Estimates for ideal, clean interfaces

With ML-predicted r2SCAN+rVV10, we obtain for the Pnma La2TiO5(001)/Pnma CaSnO3(001) interface a separation work of 1.8 J/m^2.
Calculations on the Cmcm LaRh(010)/P-43m Cu3TaS4(110) interface with ML-predicted r2SCAN+rVV10 (remark: this method failed a lab check: work of separation) yield a separation work of 1.4 J/m^2.
With ML-predicted r2SCAN+rVV10, we obtain for the Pnma TiB(101)/R-3m SrCN2(01-12) interface (remark: this method failed a lab check: work of separation) a separation work of 1.5 J/m^2.
With ML-predicted r2SCAN+rVV10, we obtain for the Pm-3m HoTl(111)/P6/mmm ZrB2(10-11) interface a separation work of 2.6 J/m^2.